Machine-learning estimates, not calculations

When a substitutional iron dopant next to an interstitial chromium atom in diamond (carbon) is calculated with ML-HSE06 (remark: shallow levels aren't counted), the trap level E<sub>t</sub> − E<sub>v</sub> (-/0) is 4.76 eV.
We ran surrogate HSE06 on a substitutional lanthanum impurity at the indium site next to a substitutional magnesium impurity at the indium site in cubic indium(III) oxide and found that its binding energy (isolated defects minus complex) for La<sub>In</sub>[0] + Mg<sub>In</sub>[-] → (La<sub>In</sub>-Mg<sub>In</sub>)[-] is 0.09 eV.
We ran ML-estimated HSE06 on a substitutional silicon impurity at the cerium site next to an interstitial manganese atom in ceria (cerium dioxide) and found that its binding energy (isolated defects minus complex) for Si<sub>Ce</sub>[0] + Mn<sub>i</sub>[2+] → (Si<sub>Ce</sub>-Mn<sub>i</sub>)[2+] is 1.45 eV.
When a substitutional gold dopant next to a substitutional platinum dopant in silicon (Si) is calculated with ML-predicted HSE06, the binding energy (isolated defects minus complex) for Au<sub>Si</sub>[0] + Pt<sub>Si</sub>[0] → (Au<sub>Si</sub>-Pt<sub>Si</sub>)[0] is 1.48 eV.